Estimated by a model fitted to DFT

1. bixbyite In2O3 (Ia-3), Cu on In's site next to interstitial Cu: ML-HSE06 fixed-charge binding energy for Cu_In(-1) + Cu_i(+2) → Cu_In–Cu_i(+1) 2.33 eV